ML estimates for known or invented materials:

- Y$_2$Li$_2$SiGe (C222), point defect Co$_{Li}$: ML-DFT-HSE06 (remark: further charges may be stable) charge-state transition level (+/0) referenced to the VBM 0.16 eV
- SnHf$_4$C$_2$P (P-6m2), (10-10) surface: ML-DFT-r2SCAN vacuum work function 3.76 eV
- Ti$_6$SrC$_4$ (Cmcm): ML-r2SCAN+rVV10 estimated E$_g$ 0.00 eV
- K2MnFe(CN)6 (C2/m): ML-DFT-r2SCAN ΔH$_f$ -0.18 eV per atom
- BiK$_2$IO$_6$ (Fm-3m), (211) surface, from the bulk band edges: ML-DFT-r2SCAN ionization potential (IP) 5.32 eV
- C$_6$H$_{14}$N$_4$O$_2$ (C2/c): ML-DFT-HSE06 estimated E$_g$ 6.21 eV
- β-(Sc$_x$Ga$_{1-x}$)$_2$O$_3$ (x = 0.375)/β-Ga$_2$O$_3$ interface, strained to β-Al$_{0.25}$Ga$_{1.75}$O$_3$ (−201): an ML model of a dielectric-dependent hybrid + SOC (remark: this method failed a lab check) electron barrier from β-Sc$_{0.75}$Ga$_{1.25}$O$_3$ into β-Ga$_2$O$_3$ -0.71 eV
- VAgP$_2$O$_7$ (P2$_1$/c): ML-r2SCAN+U modulus of elasticity in shear 45.7 GPa